Approximate values: calculated results with some random noise added.

Using approximate DFT-r2SCAN, we find that the binding energy of the solute-vacancy pair (positive when bound) for Ti migration by the vacancy mechanism in Ir (Fm-3m, fcc, on Ir's site, paired with a vacancy of Ir) is about -0.21 eV.
System: the Ni–vacancy pair moving on the Ta sublattice in bcc tantalum; functional: approximate DFT-r2SCAN; binding energy of the solute-vacancy pair (positive when bound): 0.34 eV.
This section concerns the Re–vacancy pair moving on the Mo sublattice in bcc molybdenum, whose binding energy of the solute-vacancy pair (positive when bound) in approximate DFT-r2SCAN is 0.2 eV.
Entry for the Au–vacancy pair moving on the Cu sublattice in fcc copper: approximate DFT-r2SCAN binding energy of the solute-vacancy pair (positive when bound) = 0.21 eV.
Checked the approximate DFT-r2SCAN binding energy of the solute-vacancy pair (positive when bound) for the Au–vacancy pair moving on the Cu sublattice in fcc copper and got about 0.2 eV.
Entry for the Ru–vacancy pair moving on the Ti sublattice in hcp titanium: approximate DFT-r2SCAN binding energy of the solute-vacancy pair (positive when bound) = about 0.2 eV.
The approximate DFT-r2SCAN value of the binding energy of the solute-vacancy pair (positive when bound) for Ru migration by the vacancy mechanism in Ir (Fm-3m, fcc, on Ir's site, paired with a vacancy of Ir) is about -0.04 eV.
Note on the Pd–vacancy pair moving on the Mo sublattice in bcc molybdenum: binding energy of the solute-vacancy pair (positive when bound) with approximate DFT-r2SCAN is 0.6 eV.
According to approximate DFT-r2SCAN, the binding energy of the solute-vacancy pair (positive when bound) for W migration by the vacancy mechanism in Ni (Fm-3m, fcc, on Ni's site, paired with a vacancy of Ni) equals 0.18 eV.
Result for the Ga–vacancy pair moving on the Rh sublattice in fcc rhodium, approximate DFT-r2SCAN level, binding energy of the solute-vacancy pair (positive when bound): about 0.07 eV.
Here the binding energy of the solute-vacancy pair (positive when bound) for the Si–vacancy pair moving on the Ni sublattice in fcc nickel is given by approximate DFT-r2SCAN as 0.1 eV.
Question: For Pt migration by the vacancy mechanism in W (Im-3m, bcc, on W's site, paired with a vacancy of W), what is the binding energy of the solute-vacancy pair (positive when bound) in approximate DFT-r2SCAN? Answer: about 0.8 eV.
Entry for the Mo–vacancy pair moving on the Nb sublattice in bcc niobium: approximate DFT-r2SCAN binding energy of the solute-vacancy pair (positive when bound) = 0.1 eV.
What does approximate DFT-r2SCAN give for the binding energy of the solute-vacancy pair (positive when bound) of Co migration by the vacancy mechanism in Ru (P63/mmc, hcp, on Ru's site, paired with a vacancy of Ru)? about 0.1 eV.
The approximate DFT-r2SCAN data give the binding energy of the solute-vacancy pair (positive when bound) for Sn migration by the vacancy mechanism in Ru (P63/mmc, hcp, on Ru's site, paired with a vacancy of Ru) as about 0.66 eV.
The binding energy of the solute-vacancy pair (positive when bound) for the Ni–vacancy pair moving on the Au sublattice in fcc gold (remark: 2 of the search's elastic bands or relaxations gave no result, which could hide a lower path), according to approximate DFT-r2SCAN, is about 0.05 eV.
The binding energy of the solute-vacancy pair (positive when bound) obtained with approximate DFT-r2SCAN for the Pt–vacancy pair moving on the Ru sublattice in hcp ruthenium is 0.25 eV.
